Estimates for ideal, clean interfaces

Calculations on the Fe3Si(111)/PtAl(111) interface with ML-predicted r2SCAN+rVV10 yield a work of separation W_sep of 4.94 J m⁻². With ML-predicted r2SCAN+rVV10, we obtain for Pm-3m TlBr(110) on Fd-3m La2Zr2O7(110) a work of separation W_sep of 0.58 J m⁻². Calculations on the Zr2Ni(101)/PbI2(0001) interface with ML-predicted r2SCAN+rVV10 (remark: this method failed a lab check: work of separation) yield a work of separation W_sep of 1.01 J m⁻². With ML-predicted r2SCAN+rVV10, we obtain for the Li2Se(110)/BaSnO3(100) interface a work of separation W_sep of 1.32 J m⁻². Calculations on P-421c Pd4Se(110) on Cmcm TaB(111) with ML-predicted r2SCAN+rVV10 yield a work of separation W_sep of 4.67 J m⁻². Calculations on the Li(110)/fluorite-type CeO2(110) interface with ML-predicted r2SCAN+rVV10 (remark: this method failed a lab check: a work of adhesion's change between two substrates) yield a work of separation W_sep of 2.32 J m⁻². Calculations on the Ru(10-10)/BaAl2Te4(100) interface with ML-predicted r2SCAN+rVV10 (remark: this method failed a lab check: work of separation) yield a work of separation W_sep of 2.13 J m⁻². Calculations on the HfRu(110)/TaB2(10-11) interface with ML-predicted r2SCAN+rVV10 yield a work of separation W_sep of 3.65 J m⁻². Calculations on I41/amd BaCu2O2(001) on I4mm Pb2ZrTiO6(100) [perovskite (110)] with ML-predicted r2SCAN+rVV10 yield a work of separation W_sep of 1.31 J m⁻². Calculations on the BaSiO3(001)/AgGaSe2(101) interface with ML-predicted r2SCAN+rVV10 yield a work of separation W_sep of 0.46 J m⁻². With ML-predicted r2SCAN+rVV10, we obtain for the AuSn(10-10)/Ni2Si(100) interface a work of separation W_sep of 2.26 J m⁻². Calculations on the CuAu(101)/SnO2(110) interface with ML-predicted r2SCAN+rVV10 (remark: this method failed a lab check: work of separation) yield a work of separation W_sep of 1.38 J m⁻².